Estimates, from a fitted model

Columns: ML-estimated band gap [eV]; ML-estimated indentation hardness [GPa]; ML-estimated volume per atom [Å^3]; ML-estimated static permittivity
FeCl0.85Ag0.15O | 1.94 3.5 16.1 11.1
AgBi0.9Y0.1SeO | 1.03 1.2 19.1 91
Ni0.9Mn2.1S4 | 0.82 3.3 17.0 14.6
GdCsSe2 | 3.07 1.5 33 11.7
Mg0.25Cd0.75O | 2.77 5.0 12.2 15.8
Eu2Sr4Co2AsBi4 | 0.18 2.1 31 17.8
Fe3Ga6Na3SbSe15 | 1.63 2.3 25 11.1
S0.06Mo0.94O5P | 2.19 7.3 12.4 7.9